ML estimates (not calculations)

Calculations on a P4/mmm Sr₂Nb₅O₉(001)/P4̄m2 Ga₂AsP(001) [zincblende (100)] junction, lattice match 4 with ML-r2SCAN+rVV10 (remark: this method failed a lab check) yield a work of separation W_sep of 1.25 J/m2.
Calculations on P4/mbm Mo3B2(100) on P-4m2 InGaP2(112) [zincblende (110)] with ML-r2SCAN+rVV10 (remark: this method failed a lab check) yield a work of separation W_sep of 3.06 J/m2.